Predictions of a model fitted to DFT for known or invented materials (not first-principles results)

When a nitrogen atom occupying a selenium lattice site (N_Se) in ZnCu2SiSeS3 [No. 8] is calculated with ML-r2SCAN with HSE06 band edges (remark: further charges may be stable), the transition level above valence band (0/-1) is 0.46 eV. We ran ML-r2SCAN+rVV10 on the Ti2AlC (0001)/Ni3Si (111) interface, fit 2 (remark: this method failed a lab check) and found that its work of separation is 4.94 J/m².